Task: estimate the ML-r²SCAN with HSE06 band edges result for Cl on O's site in CuNb2O6 (Immm) (remark: further charges may be stable).
Answer: charge-state transition level (+/0) referenced to the VBM 2.73 eV

Task: estimate the ML-DD-RSH-CAM result for interstitial lithium (Liᵢ) in SnGe₃O₈ (Immm) (remark: further charges may be stable).
Answer: charge-state transition level (+/0) referenced to the VBM 4.53 eV

Task: estimate the ML-r²SCAN with HSE06 band edges result for a strontium self-interstitial (Srᵢ) in SrSeO₄ (Cmcm) (remark: further charges may be stable).
Answer: charge-state transition level (+/0) referenced to the VBM 3.66 eV

Q: What does ML-r²SCAN with HSE06 band edges give for Al on Si's site in MgAl5Si3As3P4 (P-42m) (remark: further charges may be stable)?
A: The charge-state transition level (+/0) referenced to the VBM is 0.13 eV.

Q: What does ML-HSE give for F on S's site in Na2S (Fm-3m) (remark: further charges may be stable)?
A: The charge-state transition level (+/0) referenced to the VBM is 2.99 eV.

Task: estimate the ML-HSE result for a germanium vacancy (VGe) in CaMgGe (Pnma) (remark: further charges may be stable).
Answer: charge-state transition level (+/0) referenced to the VBM 0.23 eV

Q: What does ML-r²SCAN+rVV10 with HSE06 band edges give for Al on Pr's site in NaPrTe2 (Fd-3m) (remark: further charges may be stable; 4f levels left out)?
A: The charge-state transition level (+/0) referenced to the VBM is 0.06 eV.

Task: estimate the ML-r²SCAN with HSE06 band edges result for nitrogen on the indium site (NIn) in ScIn₃N₄ (Cm) (remark: further charges may be stable).
Answer: charge-state transition level (+/0) referenced to the VBM 1.28 eV

Q: What does ML-r²SCAN with HSE06 band edges give for bromine on the oxygen site (BrO) in cubic MgSiO₃ perovskite (remark: further charges may be stable)?
A: The charge-state transition level (+/0) referenced to the VBM is 5.37 eV.

Q: What does ML-HSE give for fluorine on the oxygen site (FO) in LaSrPO (P4/nmm) (remark: further charges may be stable)?
A: The charge-state transition level (+/0) referenced to the VBM is 1.38 eV.

Q: What does ML-r²SCAN with HSE06 band edges give for a nitrogen vacancy (VN) in Ga₉Bi₃N₄O₁₂ (P3m1) (remark: further charges may be stable)?
A: The charge-state transition level (+/0) referenced to the VBM is 2.47 eV.

Task: estimate the ML-HSE result for N on O's site in LaAsO4 (C2/c) (remark: further charges may be stable).
Answer: charge-state transition level (+/0) referenced to the VBM 1.66 eV

Q: What does ML-r²SCAN with HSE06 band edges give for a fluorine vacancy (VF) in NdOF (P4/nmm) (remark: further charges may be stable; 4f levels left out)?
A: The charge-state transition level (+/0) referenced to the VBM is 4.48 eV.

Task: estimate the ML-HSE result for Nd on Mg's site in MgAl2O4 (Imma) (remark: further charges may be stable; 4f levels left out).
Answer: charge-state transition level (+/0) referenced to the VBM 6.33 eV

Task: estimate the ML-DD-RSH-CAM result for Ni on As's site in PtSi3As2 (P1) (remark: further charges may be stable).
Answer: charge-state transition level (+/0) referenced to the VBM 0.01 eV

Q: What does ML-HSE give for N on O's site in Sr3MgPtO6 (R-3c) (remark: further charges may be stable)?
A: The charge-state transition level (+/0) referenced to the VBM is 0.87 eV.